Formula; Space group; Case; Method; Remark; Result
RbAlAs2O7; P-1; -; ML-r²SCAN; without LO-TO splitting; top zone-centre optical mode 984 cm^-1
Cu3 Ni1 Zr8(102) surface; P4/mmm; -; ML-r²SCAN; -; γ_surf 1.9 J/m²
Mg3 O8 Ta2; Cmce; Rh incorporated on the Ta sublattice; an ML model of the study of a defect (r²SCAN, against HSE06's band edges); further charges may be stable; defect formation enthalpy at mid-gap EF under the growth conditions most favourable to the defect 2.1 eV
amorphous Si–Sr–La–O (25.9 at.% Si, 5.8 at.% Sr, 4.3 at.% La and 64 at.% O); -; -; ML-r²SCAN; a learned potential made the glass; ΔEf -3.1 eV atom⁻¹
tetragonal PbTiO3 (210) with a tetragonal MgF2 (100) overlayer; -; -; ML-r²SCAN+rVV10 with HSE06 band edges; -; band offset VBM(film) − VBM(substrate) -4.4 eV
Cd1 Pb26 S27; Fm-3m; -; ML-r²SCAN+rVV10; -; estimated bandgap energy 0.7 eV
monoclinic Ta2O5 (110) with a fcc Pd (110) overlayer; -; -; ML-r²SCAN+rVV10; this method failed a lab check; ideal work of separation (W_sep) 1.5 J/m²
MgGeO3; Cmcm; N on O's site, in the growth that favours it most; ML-r²SCAN with HSE06 band edges; further charges may be stable; formation energy ΔEf with the Fermi level at the center of the bandgap 2.7 eV
Ba4FePaO8; Cmmm; (100) surface, from the bulk band edges; ML-r²SCAN; -; ionization potential (IP) 3.1 eV
Hg5 S2 Se2 Te1; P-3m1; -; ML-HSE; -; estimated bandgap energy 0.0 eV
In2NiSb3O12; P4/m; -; ML-r²SCAN+U and HSE06; -; ion-clamped dielectric constant 4.6
Ni2 Si1 Zn3; Fd-3m; migration of the Si interstitial, path: the easiest; ML-r²SCAN on a learned potential's paths; -; diffusion barrier 0.8 eV
Ca4ZnCd4As2Se6; Cc; -; ML-r²SCAN+rVV10; -; G 20 GPa
B4 Cu2 Mg3 Rh7 Sm1; C2; -; ML-r²SCAN; -; G 76 GPa
amorphous Te–La–Al–O (24.9 at.% Te, 6.7 at.% La, 3.5 at.% Al and 65 at.% O); -; -; ML-r²SCAN+rVV10; a learned potential made the glass; energy of formation -1.8 eV atom⁻¹
Rh (001)–BP (110) interface; -; -; ML-r²SCAN+rVV10; this method failed a lab check; separation work 3.9 J/m²
Mg2WSCl5; P42/nnm; -; ML-HSE; -; estimated bandgap energy 2.5 eV
CrB/Cd2SeTe (001) Schottky contact; -; -; ML-r²SCAN with HSE06 band edges; this method failed a lab check; electron barrier height 0.0 eV
amorphous B–W–O (17.7 at.% B, 13.9 at.% W and 68.4 at.% O); -; -; ML-r²SCAN+rVV10; a learned potential made the glass; energy of formation -2.3 eV atom⁻¹
In4 La1 Rh3(11-20) surface; R-3m; -; ML-r²SCAN; -; electron work function 4.0 eV
β-Al0.5In0.5GaO3/β-Al0.75Ga1.25O3 heterostructure on β-Al0.25In0.5Ga1.25O3(010); -; -; an ML model of a dielectric-dependent hybrid + SOC; this method failed a lab check; band offset VBM(first layer) − VBM(second layer) 0.1 eV
amorphous Zr–Si–O (26.7 at.% Zr, 6.7 at.% Si and 66.7 at.% O); -; -; ML-r²SCAN; a learned potential made the glass; dielectric constant κ (static) 19
In0.3125Ga0.6875As/Al0.3125Ga0.6875As heterostructure on GaP(001); -; -; ML-HSE06 + SOC; this method failed a lab check; band offset CBM(second layer) − CBM(first layer) 0.3 eV
Bi4 Mo1 Ru1; P21212; -; ML-r²SCAN+rVV10; -; estimated bandgap energy 0.0 eV